tetragonal HfH$_{2}$(101) on top of cubic KCl(100), coincidence cell 2 by ML-r2SCAN+rVV10 (remark: this method failed a lab check) -> work of separation 0.32 J/m²